Surrogate-model predictions

We ran surrogate r2SCAN+rVV10 on orthorhombic GeSe(100) covered by trigonal Ti2O(10-10) (remark: this method failed a lab check: work of separation) and found that its work of separation is 2.98 J/m2.
We ran surrogate r2SCAN+rVV10 on Cmmm Nb5B6(010) on Pnma HfSi(001) and found that its work of separation is 3.88 J/m2.
When tetragonal TiGa3(112) covered by fcc Al(110) is calculated with surrogate r2SCAN+rVV10, the work of separation is 1.92 J/m2.
We ran surrogate r2SCAN+rVV10 on rhombohedral KLaTe2(10-14) covered by cubic HfN(100) (remark: this method failed a lab check: work of separation) and found that its work of separation is 0.84 J/m2.
When tetragonal ZrO2(001) covered by hexagonal YCu5(0001) is calculated with surrogate r2SCAN+rVV10 (remark: this method failed a lab check: work of separation), the work of separation is 1.56 J/m2.
We ran surrogate r2SCAN+rVV10 on Pm-3m BaZrO3(100) on F-43m AlAs(100) and found that its work of separation is 1.79 J/m2.
When cubic MgAl2O4(100) covered by perovskite KMgH3(100) is calculated with surrogate r2SCAN+rVV10, the work of separation is 2.06 J/m2.
We ran surrogate r2SCAN+rVV10 on tetragonal CuAu(110) covered by cubic Pd3Sn(100) and found that its work of separation is 3.17 J/m2.
We ran surrogate r2SCAN+rVV10 on I4/mcm Zr2Si(101) on Pnma BaH2(001) (remark: this method failed a lab check: work of separation) and found that its work of separation is 1.44 J/m2.
When tetragonal Mo3B2(201) covered by tetragonal Y2BiO2(103) is calculated with surrogate r2SCAN+rVV10, the work of separation is 1.98 J/m2.
We ran surrogate r2SCAN+rVV10 on tetragonal NbP(001) covered by hexagonal Nb3Se4(10-10) and found that its work of separation is 2.69 J/m2.
We ran surrogate r2SCAN+rVV10 on trigonal MgBe2N2(0001) covered by tetragonal TiAl(101) (remark: this method failed a lab check: work of separation) and found that its work of separation is 2.09 J/m2.
We ran surrogate r2SCAN+rVV10 on cubic SiGe(110) covered by mullite-type Bi2Al4O9(010) and found that its work of separation is 0.91 J/m2.
When scheelite-type CaZnF4(101) covered by bcc K(110) is calculated with surrogate r2SCAN+rVV10 (remark: this method failed a lab check: work of separation), the work of separation is 0.84 J/m2.
We ran surrogate r2SCAN+rVV10 on cubic CrN(100) covered by orthorhombic Co2Si(001) (remark: this method failed a lab check: work of separation) and found that its work of separation is 2.06 J/m2.
When half-Heusler LiZnN(110) covered by fcc Cu(100) is calculated with surrogate r2SCAN+rVV10 (remark: this method failed a lab check: work of separation), the work of separation is 2 J/m2.